formula & symmetry & functional & reflectance at 450 nm [%] \\
\hline
Sc2MgCu2Pd2Al & P-4m2 & ML-r²SCAN & 32.9 \\
Y3IrLa3Si2 & P-62m & ML-r²SCAN & 46.1 \\